Calculated results with some random noise added

According to approximate HSE06, the Al-on-Hf substitution adjacent to a single In atom replacing Hf in monoclinic HfO2 (remark: the host may rearrange around Al_Hf–In_Hf(+1); a lower state of Al_Hf–In_Hf(+1) may be missing; the host may rearrange around Al_Hf(+1); the host may rearrange around In_Hf(+1)) has a binding energy (Fermi level at the host's own trapped hole's level) of 1.29 eV.